Calculated results with some random noise added

[approximate HSE06] baddeleyite (ZrO2), substitutional La on the Zr site in the first coordination shell of one Cl atom in place of a host O atom: Fermi-level-dependent binding energy at the conduction band's bottom = 0.38 eV
[approximate HSE06] crystalline InGaZnO4, with Ga and Zn ordered in rows, nearest-neighbor pair of an O_i interstitial and Al on the Ga site: neutral-state association energy = 0.42 eV
[approximate HSE06] α-Al2O3, C in place of one Al atom paired with substitutional N on the O sublattice (remark: C_Al–N_O(+4) has rearranged away from the named sites): binding energy (attraction positive) for C_Al(+1) + N_O(+3) → C_Al–N_O(+4) = 2.6 eV
[approximate HSE06] wurtzite GaN [P63mc], P on N's site next to interstitial N: energy lowering upon pairing, P_N(0) + N_i(0) → P_N–N_i(0) = 0.2 eV
[approximate HSE06] Hf0.5Zr0.5O2 in hafnia's polar orthorhombic form, with Hf and Zr in alternate (001) planes, La_Hf-Mg_Hf complex (remark: the host may rearrange around Mg_Hf(0)): fixed-charge binding energy (q = -1) = 0.95 eV
[approximate HSE06] c-BAs, H at an interstitial site and Be on the B sublattice side by side: energy lowering upon pairing, Be_B(-1) + H_i(-1) → Be_B–H_i(-2) = -0.17 eV
[approximate HSE06] wurtzite AlN, Be on Al's site next to C on N's site (remark: Be_Al–C_N(+6) can rearrange into a lower defect; Be_Al–C_N(+6) may not be converged; C_N(+5) may not be converged): charge-conserving binding energy for Be_Al(0) + C_N(+5) + h⁺ → Be_Al–C_N(+6) = 3.7 eV
[approximate HSE06] polar orthorhombic HfO2 [Pca21], first-neighbour pair formed by La at a site normally held by Hf and the C-on-O substitution (remark: the host may rearrange around C_O–La_Hf(+5); C_O–La_Hf(+5) may not be converged; the host may rearrange around C_O(+6); C_O(+6) may not be converged): pair binding energy (C_O(+6) + La_Hf(-1) → C_O–La_Hf(+5)) = 1.6 eV
[approximate HSE06] cubic BN, O on N's site next to interstitial H: binding energy (positive if they attract) (O_N(+1) + H_i(+1) → O_N–H_i(+2)) = -0.88 eV
[approximate HSE06] c-Si, Bi on Si's site next to interstitial Cl (remark: Bi_Si–Cl_i(+2) is lower with its parts further apart): binding energy with the Fermi level at the valence band's top = -0.36 eV
[approximate HSE06] β-Ga2O3, first-neighbour pair formed by substitutional Be on the Ga site and the Zn-on-Ga substitution (remark: the host may rearrange around Be_Ga–Zn_Ga(+1)): binding energy (attraction positive) for Be_Ga(0) + Zn_Ga(+1) → Be_Ga–Zn_Ga(+1) = 0.46 eV
[approximate HSE06] zinc-blende GaSb [F-43m], nearest-neighbor pair of Te in place of one Sb atom and a Be atom occupying a Ga site: binding energy (positive if they attract) (between neutral defects) = 1.32 eV